Surrogate-model predictions

Formula, Theory, Ideal work of separation [J m⁻²]
YAg (110) [Pm-3m] with a Ti2C (100) [Fd-3m] overlayer, surrogate r²SCAN+rVV10, 2.46